According to ML-r2SCAN meta-GGA, NaAlMo2O8 [R3] has an equivalent Debye temperature for the first phonon frequency moment of 764 K.
At the ML-r²SCAN+rVV10 level, AgBeSb [No. 129] shows an equivalent Debye temperature for the first phonon frequency moment of 347 K.
At the ML-r²SCAN+U level, Mn3Mg8O11 [No. 166] shows an equivalent Debye temperature for the first phonon frequency moment of 695 K.
According to ML-r²SCAN+rVV10, Zr2TeS2O [No. 8] has an equivalent Debye temperature for the first phonon frequency moment of 438 K.
At the ML-r²SCAN+rVV10 level, SnAg2MgTe2Se2 [No. 38] shows an equivalent Debye temperature for the first phonon frequency moment of 235 K.
At the ML-r2SCAN meta-GGA level, NaLuSe2O8 [No. 148] shows an equivalent Debye temperature for the first phonon frequency moment of 717 K.
According to ML-r²SCAN+rVV10, ThKRbSe3 [No. 63] has an equivalent Debye temperature for the first phonon frequency moment of 211 K.
According to ML-r²SCAN+rVV10, BiP2S6 [No. 162] has an equivalent Debye temperature for the first phonon frequency moment of 466 K.
According to ML-r²SCAN+rVV10, Re2O4Cl5 [No. 1] has an equivalent Debye temperature for the first phonon frequency moment of 552 K.
At the ML-r²SCAN+rVV10 level, ZnAg2SiTe2Se2 [No. 5] shows an equivalent Debye temperature for the first phonon frequency moment of 273 K.
According to ML-r²SCAN+rVV10, InTlSe2 [No. 12] has an equivalent Debye temperature for the first phonon frequency moment of 198 K.
According to ML-r2SCAN meta-GGA, Bi2ZnSeS3 [No. 1] has an equivalent Debye temperature for the first phonon frequency moment of 290 K.
At the ML-r²SCAN+rVV10 level, CdHgO2 [No. 8] shows an equivalent Debye temperature for the first phonon frequency moment of 479 K.
According to ML-r²SCAN+U, RhFeSr2O6 [No. 148] has an equivalent Debye temperature for the first phonon frequency moment of 576 K.
According to ML-r2SCAN meta-GGA, EuLa2Se4 [No. 122] has an equivalent Debye temperature for the first phonon frequency moment of 223 K.
At the ML-r²SCAN+rVV10 level, Ga2S3 [No. 8] shows an equivalent Debye temperature for the first phonon frequency moment of 443 K.
At the ML-r2SCAN meta-GGA level, Zn4SrBa3F16 [No. 8] shows an equivalent Debye temperature for the first phonon frequency moment of 420 K.
According to ML-r2SCAN meta-GGA, Ga3La2Li4Sr2 [No. 166] has an equivalent Debye temperature for the first phonon frequency moment of 308 K.
At the ML-r²SCAN+U level, Ca4LaO5 [I4/m] shows an equivalent Debye temperature for the first phonon frequency moment of 498 K.
According to ML-r2SCAN meta-GGA, Er4Sr3O9 [No. 155] has an equivalent Debye temperature for the first phonon frequency moment of 514 K.
At the ML-r²SCAN+rVV10 level, Ga2InScP4 [No. 7] shows an equivalent Debye temperature for the first phonon frequency moment of 438 K.
At the ML-r2SCAN meta-GGA level, Ru3HfC [No. 221] shows an equivalent Debye temperature for the first phonon frequency moment of 482 K.
At the ML-r2SCAN meta-GGA level, NbBiO4 [No. 15] shows an equivalent Debye temperature for the first phonon frequency moment of 623 K.
According to ML-r2SCAN meta-GGA, C12H8O4N2 [P-1] has an equivalent Debye temperature for the first phonon frequency moment of 2045 K.